# Approximate values from a learned model for real and hypothetical materials (not calculations)

ML-r²SCAN predicts that monoclinic SrAu₂S₄O₁₆ (C2/c, monoclinic) has an elastic constant (C11) of 47 GPa.